Pd3Mn in contact with a-Al2O3, with 7 interfacial O atoms per nm²; ML-DFT-r2SCAN (remark: a learned potential made the glass; this method failed a lab check); eWF 6.2 eV
ReW in contact with a-Al2O3; ML-DFT-r2SCAN (remark: a learned potential made the glass; this method failed a lab check); eWF 4.1 eV
crystalline MoZn in contact with a-HfSiO4; ML-DFT-r2SCAN (remark: a learned potential made the glass; this method failed a lab check); eWF 4.3 eV
Au3Zr in contact with a-SiO2; ML-DFT-r2SCAN (remark: a learned potential made the glass; this method failed a lab check); eWF 4.3 eV